Neither calculated nor measured, every value below is a machine-learned model's estimate of what the named method would find. Some random noise has been added.

The table lists the ML-r2SCAN segregation energy (final minus initial energy as the dopant leaves the semiconductor interior for the best interface site) for the C_i defect where ScGe meets Ge (111) (remark: an idealized interface) as -2.5 eV.
For a system consisting of Cu (111) in contact with B-terminated aluminium diboride-type NbB2 (0001) across an interface containing 12.0 zirconium atoms per square nanometre (remark: not checked against measurements), the ML-r2SCAN relaxed interfacial work of separation is 3.53 J/m².
In this work, the complex binding energy (positive if bound) for neutral defects for the Br–vacancy complex (BrN–VN) in hexagonal BN at the ML-HSE06 level is 4.4 eV.
Our ML-HSE06 estimate of the binding energy (positive if they attract) (between neutral defects) for an interstitial Pt atom paired with Cl on the O site in corundum (aluminum oxide) is 0.7 eV.
Next is a pair made of molybdenum at an interstitial site and substitutional yttrium in Ge, where ML-HSE06 puts the binding energy (positive if they attract) (between neutral defects) at 1.66 eV.
For an adsorbed tungsten atom and hafnium substituting for Te in adjacent positions in the 1L MoTe2 lattice, ML-HSE06 gives the pair stabilization energy (energy saved by combining two neutral defects into a neutral complex) as about 1.5 eV.
The ML-HSE06 prediction for the E_b (positive means attraction) for neutral pair from neutral constituents of the complex formed by interstitial copper and interstitial zirconium in diamond cubic Si (Fd-3m, No. 227) is 0.70 eV.
